Crystal; Symmetry; Method; Remark; Result
calcium molybdenum oxide (CaMoO4); P2/c; ML-DFT (r2SCAN); -; zero point energy 69.6 meV/atom
rubidium potassium lanthanum fluoride (Rb2KLaF6); Fm-3m; ML-r2SCAN + spin-orbit coupling; -; valence spin splitting 0.00 meV
C4H12NiZnS5; Cc; ML-r2SCAN+rVV10; -; hydrostatic bulk modulus 14 GPa
interface between CuPd(110) and BaO(110); -; ML-r2SCAN+rVV10; -; spacing 2.30 Å
rubidium gallium tin chloride (RbGaSn2Cl6); R3; ML-r2SCAN+rVV10; -; volume 31.3 Å³/atom
Ge4SiS6; Cc; ML-r2SCAN+rVV10 and r2SCAN; -; largest longitudinal e 0.59 C/m²
lithium thallium bromide (Li3Tl2Br5); C2/m; ML-r2SCAN+rVV10 shifted to the HSE06 gap; -; Abbe number 20.3
Dy1 I1 K2 O6; Fm-3m; ML-DFT (r2SCAN); 4f levels left out; r2SCAN gap without the coupling 3.15 eV